ML estimates (not calculations).

| Compound | Space group | System | Method | Remark | Ionization potential [eV] |
|---|---|---|---|---|---|
| AgZnPO4 | I-4 | (105) surface, from the bulk band edges | ML-HSE06 | - | 7.85 |
| ordered Ba₀.₅Sr₀.₅HfN₂ | P1̄ | (101̄) facet, from the bulk band edges | ML-r2SCAN | - | 2.43 |
| C₁₄H₁₆AgN₆S₂ | Cmc2₁ | (010) facet, from the bulk band edges | ML-HSE06 | - | 5.86 |
| C₈H₁₁FO₇ | P1̄ | (11̄0) facet, from the bulk band edges | ML-r2SCAN+rVV10 | - | 6.56 |
| K₂PbBr₆ | P4/mnc | (101) facet, from the bulk band edges | ML-r2SCAN+rVV10 | - | 6.91 |
| Ca3InSb3 | Pnma | (001) surface, from the bulk band edges | ML-HSE06 | - | 3.00 |
| Cs₂O | Pn3̄m | (111) facet, from the bulk band edges | ML-r2SCAN | - | 1.72 |
| BaGa₂Te₂Se₈ | P2₁/c | (011) facet, from the bulk band edges | ML-HSE06 | - | 5.72 |
| SrAlO(BO₃) | Pccn | (110) facet, from the bulk band edges | ML-r2SCAN | - | 7.17 |
| Ra₂HfS₄ | I4/mmm | (110) facet, from the bulk band edges | ML-HSE06 | - | 6.25 |
| CaO₂H₂-II | - | (111̄) facet, from the bulk band edges | ML-HSE06 | - | 6.42 |
| RaY₂Se₄ | Pnma | (100) facet, from the bulk band edges | ML-r2SCAN | - | 4.36 |
| GaCl₂F | Immm | (100) facet, from the bulk band edges | ML-HSE06 | - | 9.51 |
| ScGeNbO6 | Pna21 | (010) surface, from the bulk band edges | ML-HSE06 | - | 9.02 |
| Cd(IO₃)₂ | P2₁/c | (012) facet, from the bulk band edges | ML-r2SCAN | - | 7.36 |
| B₃As₂P | Cc | (010) facet, from the bulk band edges | ML-r2SCAN+rVV10 | - | 5.19 |
| NaLi₂BO₃ | Pnma | (100) facet, from the bulk band edges | ML-HSE06 | - | 5.91 |
| Mg₈MnCd₂S₁₂ | Fm3̄m | (110) facet, from the bulk band edges | ML-r2SCAN | - | 5.83 |
| Pb₃Bi₂Te₂S₄ | R3̄m | (011̄5) facet, from the bulk band edges | ML-r2SCAN | - | 4.74 |
| NaNd₃GeS₇ | P6₃ | (101̄0) facet, from the bulk band edges | ML-HSE06 | 4f levels left out | 5.51 |
| Sr₃Al₂S₆ | C2/c | (010) facet, from the bulk band edges | ML-r2SCAN+rVV10 | - | 4.18 |
| BaGeAs2 | I-42d | (110) surface, from the bulk band edges | ML-HSE06 | - | 3.58 |
| LiZn₂InO₄ | I4/mmm | (001) facet, from the bulk band edges | ML-r2SCAN | - | 5.02 |
| Mn₂V₂O₇ | P2₁/c | (001) facet, from the bulk band edges | ML-r2SCAN | - | 6.41 |